# Approximate values from a learned model for real and hypothetical materials

Na5GeSb3 (P2_1/c)
functional: ML-DFT-r2SCAN
effective mass of holes: 0.71 mₑ

SnZn15S16 (P3m1)
functional: ML-r2SCAN+rVV10
effective mass of holes: 1.24 mₑ

La4In2FeRhO12 (C2/m)
functional: ML-r2SCAN+U
effective mass of holes: 3.5 mₑ

barium metatantalate (P4_2/mnm)
functional: ML-DFT-r2SCAN
effective mass of holes: 2.11 mₑ

Au3Ho3Sb4 (I-43d)
functional: ML-DFT-r2SCAN
effective mass of holes: 1.17 mₑ

NaVP2S6 (Fdd2)
functional: ML-DFT-r2SCAN
effective mass of holes: 7.1 mₑ

calcium gallium sulfide (Fddd)
functional: ML-DFT-r2SCAN
effective mass of holes: 0.99 mₑ

C7H12AgN5S3 (P-1)
functional: ML-r2SCAN+rVV10
effective mass of holes: 6.1 mₑ

palladium disulfide (P2_1/c)
functional: ML-r2SCAN+rVV10
effective mass of holes: 0.88 mₑ

Ac2NI2Cl (Ibam)
functional: ML-r2SCAN+rVV10
effective mass of holes: 1.70 mₑ

C7H3KN2O6 (C2/c)
functional: ML-r2SCAN+rVV10
effective mass of holes: 9.9 mₑ

Rb3CsFe2Cl8 (Pmma)
functional: ML-r2SCAN+U+rVV10
effective mass of holes: 26.7 mₑ

Ba(SCN)Cl·H2O (Pnma)
functional: ML-r2SCAN+rVV10
effective mass of holes: 3.8 mₑ

C9H13N5O3 (P-1)
functional: ML-r2SCAN+rVV10
effective mass of holes: 8.9 mₑ

ReAcCaO6 (P312)
functional: ML-DFT-r2SCAN
effective mass of holes: 3.4 mₑ

Zn2TiO4 (P4122)
functional: ML-DFT-r2SCAN
effective mass of holes: 2.63 mₑ

Mo2ScLiO8 (Pnma)
functional: ML-DFT-r2SCAN
effective mass of holes: 4.6 mₑ

Zn2Tm3CrO8 (R-3m)
functional: ML-r2SCAN+U
effective mass of holes: 5.9 mₑ

CH3NdO7S (P4_3)
functional: ML-r2SCAN+rVV10
effective mass of holes: 6.6 mₑ

Ga7Te10 (R32)
functional: ML-r2SCAN+rVV10
effective mass of holes: 2.71 mₑ

Sr10MoP2W3O26 (C2/m)
functional: ML-r2SCAN+U
effective mass of holes: 8.5 mₑ

MnNiF8 (Pmma)
functional: ML-r2SCAN+rVV10
effective mass of holes: 8.5 mₑ

K3Sc2BiTe6 (C2/m)
functional: ML-r2SCAN+rVV10
effective mass of holes: 0.76 mₑ

tantalum oxide phosphate (C2/c)
functional: ML-r2SCAN+U
effective mass of holes: 3.3 mₑ

Cr2LiK3O8 (C2/c)
functional: ML-DFT-r2SCAN
effective mass of holes: 9.0 mₑ

Nb3PoBr3Cl4 (P3m1)
functional: ML-r2SCAN+rVV10
effective mass of holes: 8.3 mₑ

CdAl6Ge3Se4 (Cm)
functional: ML-r2SCAN+rVV10
effective mass of holes: 0.67 mₑ

nickel tungsten oxide (P2_1)
functional: ML-DFT-r2SCAN
effective mass of holes: 4.1 mₑ

PbSrI4 (C2/m)
functional: ML-r2SCAN+rVV10
effective mass of holes: 1.03 mₑ

CuAsO3F (Fmm2)
functional: ML-DFT-r2SCAN
effective mass of holes: 8.1 mₑ

Na14Al2P3H3O19 (P-1)
functional: ML-DFT-r2SCAN
effective mass of holes: 27.7 mₑ

Ba4Si4C3 (P2_1)
functional: ML-DFT-r2SCAN
effective mass of holes: 1.63 mₑ